compound  space group  method  estimated band gap [eV]
monoclinic K2NaUSe4  P2/m, #10  ML-DD-RSH-CAM with spin-orbit coupling  2.38